ML estimates for known or invented materials (not simulated directly).

When Au<sub>2</sub>Ta<sub>4</sub>O<sub>11</sub> (#9) is calculated with ML-DFT-r2SCAN (remark: without LO-TO splitting), the highest zone-center phonon frequency is 939 cm⁻¹.
When C16H16Cl2O2Sn (Cc) is calculated with ML-r2SCAN+rVV10, the bulk modulus is 10 GPa.
We ran ML-r2SCAN+rVV10 with HSE06 band edges on P-6m2 TaN(10-10) on I41/amd YPO4(100), fit 2 (remark: this method failed a lab check) and found that its electron barrier is 4.5 eV.
When P-3m1 Mg<sub>3</sub>Nb<sub>6</sub>O<sub>11</sub>(0001) on a P6<sub>3</sub>mc ZnO(10-10) substrate is calculated with ML-r2SCAN+rVV10 (remark: this method failed a lab check), the work of separation is 1.9 J/m².
We ran ML-r2SCAN+rVV10 with HSE06 band edges on CuPd(110) on LiNbO<sub>3</sub>(11−20) and found that its electron barrier is 1.1 eV.
We ran ML-r2SCAN+rVV10 with HSE06 band edges on a film of I-4 ZnGa<sub>2</sub>Se<sub>4</sub>(100) on I4/mmm SrO<sub>2</sub>(001) and found that its valence offset (film less substrate) is -0.8 eV.
We ran ML-DFT-r2SCAN on Be<sub>2</sub>SeO (#33) and found that its electronic permittivity by r2SCAN is 4.4.
When TbNiSb (#216) is calculated with ML-r2SCAN, quasi-harmonic to first order, the mean linear thermal expansion at 300 K by r2SCAN is 11 10⁻⁶/K.